Rough figures, taken from calculations and perturbed at random

approximate r2SCAN run on ZrO2 [P21/c], interstitial B carrying total charge +3, monoclinic finished: migration barrier (along [0 0 1]) = 0.17 eV